Values estimated by a neural network for materials that may not exist (not simulated directly).

When Mg4ZrRh5 (P4/mmm) is calculated with ML-r²SCAN, quasi-harmonic to first order, the αV/3 at 300 K (r2SCAN) is 11 ppm/°C. We ran ML-r²SCAN, quasi-harmonic to first order on monoclinic Ca4LuMg2SbS9 (C2/m, monoclinic) and found that its αV/3 at 300 K (r2SCAN) is 14 ppm/°C. When tetragonal Lu4Ge2O (I4/mmm, tetragonal) is calculated with ML-r²SCAN, the average linear thermal expansion coefficient at 300 K is 13 ppm/°C. We ran ML-r²SCAN on tetragonal Ta5Ge3 (I4/mcm, tetragonal) and found that its average linear thermal expansion coefficient at 300 K is 7 ppm/°C. We ran ML-r²SCAN, quasi-harmonic to first order on MgAg3Al (P21/c) and found that its αV/3 at 300 K (r2SCAN) is 20 ppm/°C. We ran ML-r²SCAN, quasi-harmonic to first order on Nd3ScO6 (P4/mmm) and found that its αV/3 at 300 K (r2SCAN) is 8 ppm/°C. When monoclinic YIn3O6 (P2_1/m, monoclinic) is calculated with ML-r²SCAN+rVV10, quasi-harmonic to first order, the αV/3 at 300 K (r2SCAN) is 7 ppm/°C. We ran ML-r²SCAN+rVV10 on monoclinic InCuGe3TeS4 (Cc, monoclinic) and found that its average linear thermal expansion coefficient at 300 K is 11 ppm/°C. We ran ML-r²SCAN, quasi-harmonic to first order on hexagonal Co5Si (P-62m, hexagonal) and found that its αV/3 at 300 K (r2SCAN) is 13 ppm/°C. When trigonal VSi2B2O8 (P-3, trigonal) is calculated with ML-r²SCAN, the average linear thermal expansion coefficient at 300 K is 4 ppm/°C. When In7AlO12 (C2/c) is calculated with ML-r²SCAN, the average linear thermal expansion coefficient at 300 K is 7 ppm/°C. We ran ML-r²SCAN, quasi-harmonic to first order on Mg3SiN (Pm-3m) and found that its αV/3 at 300 K (r2SCAN) is 13 ppm/°C. We ran ML-r²SCAN, quasi-harmonic to first order on monoclinic Ba6Au3Sb (P2_1/m, monoclinic) and found that its αV/3 at 300 K (r2SCAN) is 18 ppm/°C. When rhombohedral triiron tetrasulfide (Fe3S4) (R-3, rhombohedral) is calculated with ML-r²SCAN, the average linear thermal expansion coefficient at 300 K is 15 ppm/°C. When tetragonal ZnMnBaO4 (P4_122, tetragonal) is calculated with ML-r²SCAN, quasi-harmonic to first order, the αV/3 at 300 K (r2SCAN) is 10 ppm/°C. When Sr4Pd3Ga (R-3m) is calculated with ML-r²SCAN, quasi-harmonic to first order, the αV/3 at 300 K (r2SCAN) is 19 ppm/°C. We ran ML-r²SCAN on Sr12ZnGeC3N14 (Pna21) and found that its average linear thermal expansion coefficient at 300 K is 12 ppm/°C. When orthorhombic strontium monosilicide (SrSi) (Cmcm, orthorhombic) is calculated with ML-r²SCAN, quasi-harmonic to first order, the αV/3 at 300 K (r2SCAN) is 14 ppm/°C. We ran ML-r²SCAN+rVV10 on trigonal Cs2Ag (P-3m1, trigonal) and found that its average linear thermal expansion coefficient at 300 K is 28 ppm/°C. When orthorhombic Y2CaN (Cmcm, orthorhombic) is calculated with ML-r²SCAN, quasi-harmonic to first order, the αV/3 at 300 K (r2SCAN) is 11 ppm/°C. We ran ML-r²SCAN, quasi-harmonic to first order on SnSi5 (Imm2) and found that its αV/3 at 300 K (r2SCAN) is 4 ppm/°C. We ran ML-r²SCAN, quasi-harmonic to first order on hexagonal palladium monoantimonide (PdSb) (P6_3/mmc, hexagonal) and found that its αV/3 at 300 K (r2SCAN) is 13 ppm/°C. We ran ML-r²SCAN, quasi-harmonic to first order on orthorhombic Zr2TaC3 (Immm, orthorhombic) and found that its αV/3 at 300 K (r2SCAN) is 6 ppm/°C. We ran ML-r²SCAN on tetragonal magnesium silicon arsenide (MgSiAs2) (I-42d, tetragonal) and found that its average linear thermal expansion coefficient at 300 K is 5 ppm/°C. When tetragonal AuCS2 (I-42d, tetragonal) is calculated with ML-r²SCAN, the average linear thermal expansion coefficient at 300 K is 14 ppm/°C. We ran ML-r²SCAN, quasi-harmonic to first order on orthorhombic W2CoB2 (Immm, orthorhombic) and found that its αV/3 at 300 K (r2SCAN) is 5 ppm/°C. When triclinic MgTe2Pb4O12 (P-1, triclinic) is calculated with ML-r²SCAN, the average linear thermal expansion coefficient at 300 K is 11 ppm/°C. When orthorhombic MgGd2Te4 (Pnma, orthorhombic) is calculated with ML-r²SCAN, quasi-harmonic to first order, the αV/3 at 300 K (r2SCAN) is 9 ppm/°C. We ran ML-r²SCAN on RbFeAg6O6 (P-62c) and found that its average linear thermal expansion coefficient at 300 K is 12 ppm/°C. When Mn7PdRh8 (Pm-3m) is calculated with ML-r²SCAN, the average linear thermal expansion coefficient at 300 K is 11 ppm/°C. We ran ML-r²SCAN on cubic Hf2Al6Si3Ru4 (Fd-3m, cubic) and found that its average linear thermal expansion coefficient at 300 K is 8 ppm/°C. We ran ML-r²SCAN, quasi-harmonic to first order on rhombohedral CsAl4O6 (R-3, rhombohedral) and found that its αV/3 at 300 K (r2SCAN) is 8 ppm/°C.